ML estimates for possibly hypothetical materials:

Calculations on a dilute Co solute in Zr in P63/mmc with ML-r2SCAN yield a heat of solution from its element of 1.0 eV.
Calculations on a dilute Fe dopant in Au with ML-r2SCAN yield a heat of solution from its element of 0.5 eV.